Surrogate-model predictions

Q: What does ML-estimated HSE06 give for the 1NN complex of Ga on the Al sublattice with substitutional P on the Al site in wurtzite AlN [P63mc]?
A: The binding energy for all-neutral constituents is 0.12 eV.